Approximate values from a learned model for materials that may not exist (not calculations):

Compound & Symmetry & Method & Remark & Result \\
\hline
SrYCuTe2O & P21 & ML-r2SCAN+rVV10 & - & E(VB) − E(VB−1) 0.08 eV \\
PrMnGe & P4/nmm & ML-r²SCAN & 4f moments left out & largest local moment 4 μB \\
Cs2Sr(HfO3)2 & R-3m & ML-r2SCAN with spin–orbit coupling & - & r²SCAN bandgap including SOC 4.2 eV \\
SrNiPtIn5 & Imm2 & ML-r²SCAN & - & volume per atom 23 Å³/atom \\